crystal & space group & case & method & remark & result \\
\hline
Ba7Zn4In4Ag6Ru4 & P4/nmm & - & ML-r²SCAN & - & lowest plasma frequency 1.04 eV \\
RuCoBiSrO$_6$ & Pc, monoclinic & - & ML-r2SCAN+U & - & largest spin moment within a sphere 2.57 μB \\
titanium telluride Ti$_2$Te$_3$ & R-3, rhombohedral & - & ML-r2SCAN+rVV10 & - & interband ε2 (0.75 eV) 24.6 \\
lutetium magnesium iron oxide Lu$_9$Mg$_{12}$FeO & P4/mmm, tetragonal & - & ML-OFR2 & - & largest atomic moment 2.63 μB \\
Ni$_2$Mg$_3$GdNdTe$_2$ & Cmm2, orthorhombic & - & ML-r²SCAN & - & interband ε2 (0.5 eV) 27.7 \\
In$_5$Sn$_2$Bi intermetallic & Pbam, orthorhombic & - & ML-r²SCAN & - & interband ε2 (0.75 eV) 119 \\
ZnNi$_2$AgPt$_{12}$ intermetallic & P3m1, trigonal & - & ML-r²SCAN & - & daylight through a 10 nm film 19.9 % \\
DyClF2 & P21/m & - & ML-HSE06 & - & birefringence 0.079 \\
Fm-3m Co2FeAl(111) on P-4m2 InGaP2(001) [zincblende (100)] & - & - & ML-r2SCAN+rVV10 with HSE06 band edges & this method failed a lab check & hole barrier 0.86 eV \\
Zr3W2Ga3 & P63/mcm & - & ML-r²SCAN & - & absorption of a small sphere in water (400 to 700 nm) 12.7 μm²/μm³ \\
La2PdC & Cmcm & - & ML-r²SCAN & - & states at the Fermi level 0.296 per eV per atom \\
SrSn$_3$SbAsPd$_3$ & C2, monoclinic & - & ML-r²SCAN & - & interband ε2 (3 eV) 12.5 \\
barium indium tin telluride BaIn$_2$SnTe$_4$ & P-42$_1$c, tetragonal & - & ML-r2SCAN+rVV10 & - & elastic constant (C44) 11.7 GPa \\
Ag2NiVSe4 & P-42m & - & ML-r²SCAN & - & predicted gap slope with log volume 0.40 eV \\
YHS & P6$_3$/mmc, hexagonal & - & ML-r²SCAN & - & hole mass (in the ab plane) 0.296 m_e \\
ordered ZnS$_{0.5}$Se$_{0.5}$ & P3m1, trigonal & T = 300 K & ML-r2SCAN+rVV10 & - & lattice thermal conductivity (c) 18.6 W/(m K) \\